Estimated by a model fitted to DFT

Q: What does ML-estimated r2SCAN+rVV10 give for Pnma CaSnO3(010) on F-43m SiGe(110)?
A: The work of separation per unit area is 2.45 J m⁻².

Task: estimate the ML-estimated r2SCAN+rVV10 result for the C49 zirconium disilicide (010)/orthorhombic Sr₃As₄(110) interface (remark: this method failed a lab check: work of separation).
Answer: work of separation per unit area 1.73 J m⁻²

Task: estimate the ML-estimated r2SCAN+rVV10 result for the hcp erbium(101̄0)/orthorhombic V₆Si₅(011) interface.
Answer: work of separation per unit area 3.19 J m⁻²

Task: estimate the ML-estimated r2SCAN+rVV10 result for the trigonal discandium carbide (0001)/delafossite PtCoO₂(112̄0) interface.
Answer: work of separation per unit area 4.32 J m⁻²

Task: estimate the ML-estimated r2SCAN+rVV10 result for P-421m BaS3(100) on F-43m AlAs(111)A.
Answer: work of separation per unit area 1.35 J m⁻²

Q: What does ML-estimated r2SCAN+rVV10 give for Im-3m Na(110) on Fm-3m Rb2Te(110) (remark: this method failed a lab check: work of separation)?
A: The work of separation per unit area is 0.28 J m⁻².

Q: What does ML-estimated r2SCAN+rVV10 give for the hexagonal gallium nitride (0001)A/trigonal erbium oxyselenide (0001) interface?
A: The work of separation per unit area is 2.16 J m⁻².

Task: estimate the ML-estimated r2SCAN+rVV10 result for Pnma SrY2O4(100) on Fm-3m SrF2(111).
Answer: work of separation per unit area 0.53 J m⁻²